Machine-learning estimates, not calculations

At the ML-predicted r²SCAN+rVV10 level, I41md NbAs(001) on Pnma Ca2GeO4(100) (remark: this method failed a lab check: work of separation) shows a W_sep of 1.51 J/m^2.

According to ML-predicted r²SCAN+rVV10, rhombohedral LaCuO3(11-20) grown on bcc Mo(110) has a W_sep of 4.67 J/m^2.

At the ML-predicted r²SCAN+rVV10 level, Pt(001) on GeO2(0001) (quartz structure) (remark: this method failed a lab check: a work of adhesion's change between two substrates) shows a W_sep of 0.44 J/m^2.

According to ML-predicted r²SCAN+rVV10, anti-ThCr2Si2-type La2BiO2(101) grown on hcp Os(10-11) has a W_sep of 2.44 J/m^2.